A fitted model's guesses for possibly hypothetical materials (not calculations):

Within ML-r2SCAN+rVV10, non-crystalline Te0.41Ge0.33Ta0.2As0.06 (remark: a learned potential made the glass) is found to have an E-modulus of 39.1 GPa.
Within an ML model of a dielectric-dependent hybrid+SOC, the NaTa0.5Sb0.5O3/PbSn0.25Ti0.75O3 heterojunction, pseudomorphic on GdScO3(001) (remark: this method failed a lab check) is found to have a conduction band lineup (PbSn0.25Ti0.75O3 measured from NaTa0.5Sb0.5O3) of -0.94 eV.